At the ML-r²SCAN level, monoclinic La$_3$Au$_4$In$_7$ in C2/m, No. 12 shows a maximum Drude plasma frequency of 3.99 eV. According to ML-r²SCAN, orthorhombic SrNi$_2$Al$_{10}$ in Cmcm, No. 63 has a maximum Drude plasma frequency of 4.17 eV.